Calculated results with some random noise added

[approximate HSE06] bulk 2H-MoS2, single F atom replacing S and Se at a site normally held by S side by side (remark: F_S–Se_S(-1) has its parts in two layers): pair binding energy for a Fermi level at the conduction band's bottom = 0.03 eV
[approximate HSE06] α-Al2O3 [R-3c], La_Al-Mg_Al complex: binding energy of the complex formed via La_Al(+1) + Mg_Al(-1) → La_Al–Mg_Al(0) = 0.64 eV
[approximate HSE06] HfO2 [Pca21], H interstitial paired with Ta on the Hf sublattice at nearest-neighbour distance: association energy for Ta_Hf(-1) + H_i(-1) → Ta_Hf–H_i(-2) = -0.04 eV
[approximate HSE06] silicon, Au_Si-F_i complex: pair binding energy (Au_Si(+1) + F_i(+1) → Au_Si–F_i(+2)) = 0.71 eV
[approximate HSE06] hexagonal La2O3, Sr substituting for La and substitutional F on the O site on neighbouring sites: binding energy (positive if they attract) (F_O(+1) + Sr_La(-1) → F_O–Sr_La(0)) = 0.03 eV
[approximate HSE06] beta-Ga2O3, complex of sulfur at an oxygen site and an extra, interstitial lithium atom: E_B (neutral) = 0.26 eV
[approximate HSE06] wurtzite ZnO [P63mc], lithium replacing a zinc atom paired with nitrogen substituting for oxygen (remark: the host may rearrange around Li_Zn–N_O(+4); a level of Li_Zn(0) may be missing; Li_Zn probably holds its hole too weakly here; the host may rearrange around N_O(+3)): binding energy when E_F lies at the valence band's top = 2.94 eV
[approximate HSE06] wurtzite GaN, nearest-neighbor pair of the gallium vacancy and indium in place of one gallium atom (remark: In_Ga–v_Ga can rearrange into a lower defect): binding energy of the complex formed via In_Ga(0) + v_Ga(-3) → In_Ga–v_Ga(-3) = 0.1 eV
[approximate HSE06] C [Fd-3m], C_i defect as a nearest neighbour of As at a site normally held by C: binding energy (positive if they attract) (As_C(+1) + C_i(+1) → As_C–C_i(+2)) = 0.19 eV
[approximate HSE06] rutile GeO2 [P42/mnm], complex of N occupying one O site and Si occupying one Ge site at nearest-neighbour separation: binding energy (Fermi level at the conduction band's bottom) = -0.28 eV
[approximate HSE06] cubic GaAs, vacancy on the As site next to a H_i interstitial (remark: v_As–H_i(-2) can rearrange into a lower defect; v_As–H_i can rearrange into a lower defect; v_As can rearrange into a lower defect): stabilization energy of the pair in v_As(-1) + H_i(-1) → v_As–H_i(-2) = 1.81 eV
[approximate HSE06] monoclinic ZrO2 [P21/c], F_O-V_O pair: pair binding energy (F_O(+1) + v_O(+2) → F_O–v_O(+3)) = -0.61 eV